Output of a DFT surrogate for materials that may not exist (not calculations)

ML-r2SCAN+rVV10 gives the (0 0 1) facet of TaPd₂Se₄ (Pnma, orthorhombic) a work function of 5.42 eV. ML-r2SCAN+rVV10 gives the (211) surface of La3SnN (Pm-3m) a work function of 2.58 eV.